Estimated by a model fitted to DFT

Calculations on Pca21 HfO2(100) on I4/mmm Ba4As2O(001) with ML-r²SCAN+rVV10 yield a work of separation of 1.13 J/m2.
Calculations on Fm-3m ScB12(110) on P3121 Te(10-10) with ML-r²SCAN+rVV10 (remark: this method failed a lab check: work of separation) yield a work of separation of 1.77 J/m2.